Surrogate-model predictions

estimated r2SCAN+rVV10 predicts that a film of orthorhombic SrZrO3(001) on post-perovskite CaPtO3(110) has a work of separation of 2.15 J/m^2.
estimated r2SCAN+rVV10 gives Zr(0001) on LiAlO2(100) (γ-LiAlO2 structure) (remark: this method failed a lab check: a work of adhesion's change between two substrates) a work of separation of 0.95 J/m^2.
estimated r2SCAN+rVV10 gives a film of tetragonal CuAu(101) on rutile-type IrO2(110) a work of separation of 1.9 J/m^2.
estimated r2SCAN+rVV10 gives Fm-3m ScN(100) on P63mc ZnO(0001)A a work of separation of 2.04 J/m^2.
estimated r2SCAN+rVV10 predicts that a film of orthorhombic HfSi2(021) on cubic TmMg(110) has a work of separation of 2.96 J/m^2.
estimated r2SCAN+rVV10 gives a film of tetragonal ZnF2(100) on trigonal BiPO4(10-10) a work of separation of 0.8 J/m^2.
estimated r2SCAN+rVV10 gives Fd-3m LiZn(111) on I4/mcm KInTe2(100) (remark: this method failed a lab check: work of separation) a work of separation of 0.74 J/m^2.
estimated r2SCAN+rVV10 predicts that a film of orthorhombic MoO3(100) on tetragonal LaOF(100) has a work of separation of 0.47 J/m^2.
estimated r2SCAN+rVV10 gives a film of tetragonal MnPd(001) on orthorhombic PtSi(011) a work of separation of 3.19 J/m^2.
estimated r2SCAN+rVV10 predicts that I-42d CaGeN2(100) on P42/nmc ZrO2(100) has a work of separation of 2.1 J/m^2.
estimated r2SCAN+rVV10 predicts that P-43m Cu3VS4(110) on R-3m SrCN2(01-12) has a work of separation of 0.81 J/m^2.
estimated r2SCAN+rVV10 gives Pm-3m NdB6(111) on R-3m B(10-11) (remark: this method failed a lab check: work of separation) a work of separation of 2.39 J/m^2.
estimated r2SCAN+rVV10 gives a film of face-centered cubic Pt(111) on orthorhombic FeSe2(001) (remark: this method failed a lab check: work of separation) a work of separation of 2.7 J/m^2.
estimated r2SCAN+rVV10 predicts that a film of 4H SiC(0001)B on hexagonal MoS2(0001) has a work of separation of 0.65 J/m^2.
estimated r2SCAN+rVV10 predicts that Im-3m Nb(111) on Pm-3m TiIr3(110) has a work of separation of 6.29 J/m^2.
estimated r2SCAN+rVV10 gives a film of tetragonal NbTe4(100) on cubic NbO(100) a work of separation of 2.15 J/m^2.
estimated r2SCAN+rVV10 gives a film of orthorhombic Pt2Ge3(100) on α-Tl(0001) a work of separation of 1.8 J/m^2.
estimated r2SCAN+rVV10 predicts that a film of hexagonal Be(10-11) on AlB2-type YbSi2(11-20) has a work of separation of 1.94 J/m^2.
estimated r2SCAN+rVV10 gives I41md NbP(101) on Fm-3m TaC(100) a work of separation of 2.15 J/m^2.
estimated r2SCAN+rVV10 gives a film of hexagonal Cd(10-10) on orthorhombic Pd7Se4(010) a work of separation of 2.09 J/m^2.
estimated r2SCAN+rVV10 predicts that a film of cubic V3Sn(100) on cubic MgAu(110) has a work of separation of 2.14 J/m^2.
estimated r2SCAN+rVV10 gives a film of body-centered cubic Na(100) on cubic ScAs(100) a work of separation of 0.67 J/m^2.
estimated r2SCAN+rVV10 predicts that a film of tetragonal Sn(110) on cubic MgAg(111) has a work of separation of 1.71 J/m^2.
estimated r2SCAN+rVV10 predicts that a film of orthorhombic Zr3AlN(010) on trigonal BaZnO2(10-10) (remark: this method failed a lab check: work of separation) has a work of separation of 3.09 J/m^2.